# Properties predicted by machine learning for real and hypothetical materials (not first-principles results)

## tetragonal Ta₂B(001) on top of SiO₂(001) (I4̄2d), fit 2
ML-r2SCAN+rVV10 results
remark: this method failed a lab check
work of separation W_sep: 2.88 J m⁻²

## In₀.₁₈₇₅Al₀.₆₈₇₅Ga₀.₁₂₅N/In₀.₃₁₂₅Al₀.₁₈₇₅Ga₀.₅N on GaN(0001)
ML-HSE06 + SOC results
remark: this method failed a lab check
conduction band offset of In₀.₃₁₂₅Al₀.₁₈₇₅Ga₀.₅N with respect to In₀.₁₈₇₅Al₀.₆₈₇₅Ga₀.₁₂₅N: -0.84 eV

## Pm-3m BaZrO3(100) on I-42m Cu2WS4(001)
ML-r2SCAN+rVV10 with HSE06 band edges results
valence band offset of BaZrO₃ with respect to Cu₂WS₄: 0.39 eV

## monoclinic BaCa(O₂)₂ (P2/c)
ML-DFT-r2SCAN results
bulk modulus B: 82 GPa

## Sc₀.₇Al₀.₃O₁.₅–GaN interface
ML-r2SCAN with hybrid band edges results
remark: a learned potential made the glass; this method failed a lab check
ΔEc (Sc₀.₇Al₀.₃O₁.₅ minus GaN): 2.00 eV

## Nb₃Rh contact on GaSb(001)
ML-r2SCAN with HSE06 band edges results
remark: this method failed a lab check
n-type Schottky barrier: 0.43 eV

## cubic AgCa₄Ga(1 1 1) (F4̄3m)
ML-DFT-r2SCAN results
E_surf: 0.58 J m⁻²

## rhombohedral Sr₃In₂(112̄6) (R3̄)
ML-DFT-r2SCAN results
work function: 2.81 eV